Machine-learning estimates, not calculations

Within ML-predicted HSE06, Mg on Al's site next to interstitial Li in α-Al2O3 [R-3c] is found to have a binding energy Eb for (Mg_Al–Liᵢ)[+1] formed from Mg_Al[0] + Liᵢ[+1] (> 0 is attractive) of 0.24 eV.
N on O's site next to Y on Ga's site in β-Ga2O3 [C2/m] was studied in surrogate HSE06, where its binding energy Eb for (N_O–Y_Ga)[+1] formed from N_O[+1] + Y_Ga[0] (> 0 is attractive) equals -0.28 eV.
Mn_Ga-Zr_Ga in α-gallium nitride was studied in ML-estimated HSE06, where its binding energy Eb for (Mn_Ga–Zr_Ga)[0] formed from Mn_Ga[−1] + Zr_Ga[+1] (> 0 is attractive) equals 0.61 eV.
Fe_Mo-Liᵢ in 2H-molybdenum disulfide [P6₃/mmc, #194] was studied in ML-predicted HSE06, where its binding energy Eb for (Fe_Mo–Liᵢ)[+1] formed from Fe_Mo[0] + Liᵢ[+1] (> 0 is attractive) equals -0.05 eV.